Machine-learning estimates, not calculations

ML-estimated r2SCAN+rVV10 predicts that SrRuO3(100) [Pnma] deposited on Hf5Te4(110) [I4/m] has a work of separation of 1.84 J/m². ML-estimated r2SCAN+rVV10 gives a film of Pd(001) on MoSi2(110) (remark: this method has passed no lab check, and failed one on pairs that react) a work of separation of 4.25 J/m². ML-estimated r2SCAN+rVV10 gives YbIn(111) [Pm-3m] deposited on SiC(110) [F-43m] (remark: this method failed a lab check: work of separation) a work of separation of 2.37 J/m². ML-estimated r2SCAN+rVV10 gives Mg(10-11) [P63/mmc] deposited on SbI3(10-11) [R-3] (remark: this method failed a lab check: work of separation) a work of separation of 1.01 J/m².